compound & space group & method & solar absorptance of an opaque sample [%] \\
\hline
Ru$_9$Ag$_2$Ga$_6$La & C2/m & ML-DFT-r2SCAN & 38.3 \\
Sn$_4$Pd$_4$Ba$_3$ & C2/m & ML-r2SCAN+rVV10 & 43.8 \\
Pt$_2$Sn$_5$Sr$_5$S$_8$ & I4/mmm & ML-DFT-r2SCAN & 60.0 \\
AlSc$_4$TeS$_2$ & P2/m & ML-DFT-r2SCAN & 50.0 \\